Estimated by a model fitted to DFT

compound  symmetry  system  theory  remark  Ec − ε(-1/0) [eV]
4H-SiC  P63mc  Cd on C's site next to Cl on C's site  ML-predicted HSE06  shallow levels aren't counted  0.42